Crystal, Symmetry, Case, Method, Remark, Result
Sc8Ga8CoIr3, P-1, -, ML-r2SCAN, -, plasma energy ħω_p 2.24 eV
beta-Mn-type Pd3Ag2S, -, -, ML-r2SCAN, -, resistivity ρ at 300 K 56 uOhm cm
C9H11NOS, P-1, -, ML-GW (G0W0 from r2SCAN), -, estimated energy band gap 5.37 eV
palladium (Pd), -, dilute-limit As incorporation, ML-r2SCAN, -, solution enthalpy referenced to the pure solute element -0.95 eV
CsBaBiCl6, P-31c, -, ML-r2SCAN+rVV10, -, formation energy -2.06 eV per atom
KYO2, R-3m, -, ML-r2SCAN, without LO-TO splitting, maximum zone-center phonon frequency (no LO-TO splitting) 484 1/cm
CaFeRhP2, P4/nmm, -, ML-r2SCAN, -, K_0 117 GPa
ZrNbSi2SbSe, P4/nmm, -, ML-r2SCAN, -, formation energy -0.80 eV per atom
Na10W3O14, P2, -, ML-r2SCAN, -, shear modulus μ 34.6 GPa
amorphous B74Mg26 oxide, -, -, ML-r2SCAN+rVV10, a learned potential made the glass, mass density (ρ) 2.26 g cm⁻³
Mo3Rh, Pm-3n, "single Rh ↔ Mo site swap, charge: 0", ML-r2SCAN, -, energy required to interchange two atoms on nearby lattice sites 0.57 eV
Ag3TaS4, Pmn21, -, ML-r2SCAN and r2SCAN+rVV10, -, optical permittivity ε_opt 6.65
Y2HfO5(O2), P21/m, -, ML-r2SCAN+rVV10, -, formation energy -3.05 eV per atom
NiSnN4O8, P21/c, -, ML-HSE06, -, estimated energy band gap 3.39 eV
CrCo3Ge2F15, P21, -, ML-r2SCAN+U, -, estimated energy band gap 2.25 eV
amorphous Si66Y23Sc8Ti3 oxide, -, -, ML-r2SCAN, a learned potential made the glass, estimated band gap including tail states 3.93 eV